Li₂TeCl₆ (P3̄1m) / ML-r2SCAN / predicted band gap 3.06 eV
KRbTe₂ (011) (Pmc2₁) / ML-r²SCAN+D4 / surface energy 0.25 J/m²